{"compound": "Zr₃Ti₃Mo₂P₂Rh₂", "space_group": "P-1", "system": "(010) surface", "method": "ML-DFT-r2SCAN", "surface energy [J/m2]": 2.13}
{"compound": "Gd5Th", "space_group": "Cmmm", "method": "ML-DFT-r2SCAN", "formation energy [eV/atom]": 0.06}
{"compound": "Ba₄Se₃S", "space_group": "Pmmm", "method": "ML-r2SCAN+rVV10", "hole mass [m_e]": 0.84}
{"compound": "Gd₄O₄Se₃", "space_group": "Amm2", "method": "ML-r2SCAN+rVV10", "mean electron effective mass [m_e]": 0.265}
{"compound": "silver telluride (Ag₃Te₂)", "space_group": "C2/m", "method": "ML-r2SCAN+rVV10", "bulk modulus [GPa]": 39.5}
{"compound": "silver cadmium indium selenide (AgCd₂InSe₄)", "space_group": "I-42m", "system": "(110) surface", "method": "ML-DFT-r2SCAN", "surface energy [J/m2]": 0.38}
{"compound": "Ga₄SiO₈", "space_group": "R3", "method": "ML-DD-RSH-CAM with spin-orbit coupling", "estimated band gap [eV]": 6.53}
{"compound": "C7H13EuN2O12", "space_group": "P-1", "method": "ML-r2SCAN and r2SCAN+rVV10", "static dielectric constant": 5.55}